Estimates, from a fitted model

# ML-estimated static permittivity; ML-estimated Debye temperature Θ_D [kelvins]; ML-estimated fundamental band gap [eV]; ML-estimated enthalpy of formation from the elements [eV/atom]
Ba$_2$YbNbCe$_{0.018}$O$_{4.832}$S$_{1.208}$ | 31.5 338 2.81 -3.19
Ca2PrNbSe6 | 23.7 242 1.03 -1.69
Ba$_2$Pr$_{0.75}$Yb$_{0.25}$NbMo$_{0.02}$O$_{6.06}$ (Fm-3m, no. 225) | 47.6 375 3.08 -3.36
Sc$_2$EuS$_4$ | 17.4 338 1.70 -2.28
Mn$_4$EuB$_3$O$_{10}$ (Cm, no. 8) | 11.8 468 2.24 -2.54
CoTi$_3$Nd$_2$O$_{10}$ | 31.6 508 2.18 -3.24
Ta$_2$GeO$_6$ | 54 401 2.94 -2.68
Pr$_2$Hg$_3$O$_6$ | 14.3 210 2.71 -1.97
Ba3Ta2Mg0.4Zn0.6O9 | 26.7 369 4.32 -3.22
Li$_{1.96}$Ag$_{0.04}$ZnCl$_4$ | 7.5 279 5.53 -1.81
Dy$_{0.64}$Yb$_{0.36}$CrO$_3$ | 18.5 509 2.37 -3.17
PdCa$_2$O$_3$ | 11.8 498 1.63 -2.44
BiZn2O2(AsO4) | 14.4 326 3.04 -1.58
Co8SeAs2O16 | 9.8 452 2.68 -1.35
Ba2Sr3P4O15 | 11.2 414 7.41 -3.24
Nb$_2$HoCsO$_7$ | 46.5 356 3.66 -3.08
Zn$_2$Si | 20.3 413 0.90 -0.06
Nb$_3$Ba$_3$GdO$_{12}$ | 39.2 394 4.02 -3.28
EuCu$_4$B$_3$O$_{10}$ | 9.4 429 2.13 -1.99
ZnSi2(BO4)2 | 6.1 692 7.27 -2.79
BaIrGe$_3$O$_9$ | 9.1 352 2.96 -1.94
FeV$_2$RbO$_7$ | 12.2 355 1.74 -2.25
BeCuSiH2O5 | 5.9 558 3.85 -2.06
TmMn2O5 | 19.1 507 1.38 -2.68